Estimated by a model fitted to DFT

Q: What does ML-predicted HSE give for a defect pair of Sc replacing Ga and the F interstitial in GaP (remark: shallow levels aren't counted)?
A: The E_c − ε(+1/-1) is 1.85 eV.